Surrogate-model predictions

Task: estimate the ML-r2SCAN+rVV10 result for the hexagonal AlTi4N3(0001)/cubic TmAu(111) interface.
Answer: work of separation 3.3 J/m²

Q: What does ML-r2SCAN+rVV10 give for a Pb(111)/WO2(100) stack (remark: this method has passed no lab check, and failed one on pairs that react)?
A: The work of separation is 0.8 J/m².